Task: estimate the ML-r2SCAN+rVV10 result for Sn3Y8Te5 in R-3m.
Answer: ρλ product along the best axis 29.8 ×10⁻¹⁶ Ω m²

Q: What does ML-r2SCAN give for Sn2CuPt7 in I4/mmm?
A: The maximum plasma frequency is 5.10 eV.